* monoclinic Ba₄Ti₅Fe₆Ag₃Pd₅ (P2/m): ML-r²SCAN ħω_p 2.12 eV
* Rb2HgWSe4 (I-42m), (102) surface: ML-r²SCAN ionisation energy 4.24 eV
* monoclinic Sb₂O₂S (P2₁/m), (110) face, from the bulk band edges: ML-r2SCAN+U ionisation energy 5.44 eV
* amorphous hafnium lanthanum tellurium oxynitride (La/(Hf+La+Te) = 0.25, Te/(Hf+La+Te) = 0.04, N/(N+O) = 0.15): ML-r2SCAN+rVV10 (remark: a learned potential made the glass) density 8.50 g/cm3
* Y2CrCoSi2 (P-4m2): ML-r²SCAN ħω_p 2.38 eV
* CoSn2Al (P-6m2): ML-r²SCAN bulk elastic modulus 90 GPa
* monoclinic LaTa₂Ni₄ (C2/m): ML-r²SCAN predicted band gap E_g 0.00 eV
* YPaO4 (I-4m2), temperature: 300: ML-r²SCAN direction-averaged phonon thermal conductivity of the isotopically pure crystal at 300 K from the Boltzmann transport equation with r2SCAN 10.4 W/(m·K)
* tetragonal InNb₂O₆ (P4₂/mnm), (001) face: ML-r²SCAN r²SCAN ΔE_ads(F) -1.23 eV
* Mn2Co4SiN (P4/mmm), (112) surface: ML-r²SCAN work function φ 4.66 eV
* orthorhombic CrMn (Cmme), (310) face: ML-r²SCAN work function φ 4.04 eV
* monoclinic Zr₄NbC₅ (C2/m), neutral V(C), C-rich: ML-r²SCAN E_form 0.67 eV
* largely disordered Ta₃Pb on top of amorphous ZrO₂: ML-r²SCAN (remark: a learned potential made the glass; this method failed a lab check) effective metal work function 3.78 eV
* cubic CaS(100) covered by cubic ScAs(100), lattice match 2: ML-r2SCAN+rVV10 with HSE06 band edges (remark: this method failed a lab check) electron injection barrier 1.50 eV
* cubic CaMnBe₂SiP₄ (Pn3̄m), at 300 K: ML-r²SCAN isotope-pure lattice thermal conductivity (LTC) 7.4 W/(m·K)
* Li(110) coating on Sr-terminated orthorhombic perovskite-structured SrSnO₃(010): ML-r2SCAN+rVV10 (remark: this method failed a lab check) ideal work of separation (W_sep) 1.08 J m-2
* c-BN(001) covered by Fe₃Si: ML-r2SCAN with HSE06 band edges (remark: this method failed a lab check) electron injection barrier 3.25 eV
* In₀.₅Ga₀.₅As₀.₄₃₇₅Sb₀.₅₆₂₅/In₀.₂₅Al₀.₄₃₇₅Ga₀.₃₁₂₅Sb heterostructure on a (001) GaSb substrate: ML-HSE06 with spin–orbit coupling (remark: this method failed a lab check) conduction band offset E_c(In₀.₂₅Al₀.₄₃₇₅Ga₀.₃₁₂₅Sb) − E_c(In₀.₅Ga₀.₅As₀.₄₃₇₅Sb₀.₅₆₂₅) 0.85 eV
* orthorhombic MgAl₄ (Immm): ML-r2SCAN+rVV10 mean linear CTE at 300 K 18.5 ×10⁻⁶ K⁻¹
* antiperovskite Sm₃InN, (100) face: ML-RPBE oxygen adsorption energy calculated with the RPBE functional -2.98 eV
* triclinic FeMo₂Se₄ (P1̄), (100) face: ML-r²SCAN specific surface energy 0.25 J m-2
* tetragonal La₂Zr₈C₉N₃ (P4/mmm), (111) face: ML-r²SCAN work function φ 2.88 eV
* amorphous Sb8Te63S29: ML-r2SCAN+rVV10 (remark: a learned potential made the glass) density 5.03 g/cm3
* orthorhombic Rh₆ZnAl₅ (Cmmm): ML-r²SCAN ħω_p 4.69 eV
* SiGe (Ge content 68.75%)/SiGe (Ge content 28.125%) heterostructure on a (110) In₀.₁₂₅Ga₀.₈₇₅As substrate: ML-HSE06 with spin–orbit coupling (remark: this method failed a lab check) conduction band offset E_c(Si₀.₇₁₈₇₅Ge₀.₂₈₁₂₅) − E_c(Si₀.₃₁₂₅Ge₀.₆₈₇₅) -0.19 eV
* Al₃Au on top of amorphous Al₂O₃: ML-r²SCAN (remark: a learned potential made the glass) unrelaxed work of separation 1.76 J m-2
* monoclinic Hf₅Ta₂W₄ (C2/m): ML-r²SCAN ħω_p 3.92 eV
* tetragonal LaGdO₂ (I4₁/amd), (114) face: ML-r²SCAN specific surface energy 0.94 J m-2
* tetragonal La₂Al₄AgGa₃ (P4̄m2): ML-r²SCAN ħω_p 2.95 eV
* amorphous C85Ga15 at 3.115 g/cm³: ML-r2SCAN+rVV10 (remark: a learned potential made the glass) Young's modulus E 537 GPa
* orthorhombic ScPtGe (Immm): ML-r²SCAN ħω_p 4.01 eV
* tetragonal La₈CuGe₅ (I4̄), (210) face: ML-r²SCAN work function φ 2.95 eV